# ML estimates for known or invented materials

ML-r2SCAN+rVV10 predicts that monoclinic rubidium molybdate(110) has a surface energy σ of 0.3 J/m2.

ML-r2SCAN+rVV10 predicts that the rhombohedral SrCN2 (01-12)/orthorhombic P (010) interface (remark: this method failed a lab check) has an interface separation energy of 0.3 J/m2.

ML-r2SCAN with HSE06 band edges predicts that the point defect Gd_Sc in tetragonal Gd7Mg2Sc7PbO25 (space group I-4m2) (in the growth that favours it most) (remark: further charges may be stable) has a ΔHf (EF = E_VBM + Eg/2) of 0.2 eV.

ML-r²SCAN predicts that the (102) surface of NaCaO (space group P4/nmm) has a surface energy σ of 0.4 J/m2.

ML-r2SCAN+rVV10 with HSE06 band edges gives the hexagonal Ru (0001)/cubic Y3Al5O12 (110) contact (remark: this method failed a lab check) an electron Schottky barrier of 2.6 eV.

an ML model of a dielectric-dependent hybrid + SOC predicts that NaTa0.25Sb0.75O3/PbZr0.5Sn0.5O3 on SrTiO3(001) (remark: this method failed a lab check) has a valence band step from PbZr0.5Sn0.5O3 to NaTa0.25Sb0.75O3 of -1.4 eV.

ML-DD-RSH-CAM gives the point defect Ni_W in hexagonal tungsten diselenide (space group P63/mmc) (remark: further charges may be stable) a (0/-1) thermodynamic transition level above the valence band edge of 0.7 eV.

ML-rev-vdW-DF2 predicts that tetragonal TiBiF(001) (space group P4/nmm) has a work function of 4.4 eV.

ML-r2SCAN+rVV10 gives bilayer La3S4 (remark: this method failed a lab check) a separation work of 0.30 J/m2.

ML-r2SCAN+U gives Mn3NbB4O13 (space group Pm) a ΔHf of -2.5 eV atom⁻¹.

ML-r²SCAN gives tetragonal La5PdZn4 (space group P4/mmm) a rigidity modulus of 23 GPa.

ML-r²SCAN gives monoclinic TaSbO5(110) (space group Cc) a surface energy σ of 1.3 J/m2.